{"compound": "CBeGeS3", "space_group": "C2/m", "method": "ML-r2SCAN+rVV10", "heat of formation [eV atom⁻¹]": -0.36}